Estimated by a model fitted to DFT

* 4H-SiC in P63mc, C on Si's site next to Ti on Si's site: ML-predicted HSE06 (remark: shallow levels aren't counted) transition level above valence band (0/-1) 2.83 eV
* orthorhombic HfO₂ in #29, Ag-Al pair (AgHf–AlHf): ML-estimated HSE06 binding energy (positive if they attract) (Ag_Hf(-3) + Al_Hf(-1) → Ag_Hf–Al_Hf(-4)) -0.04 eV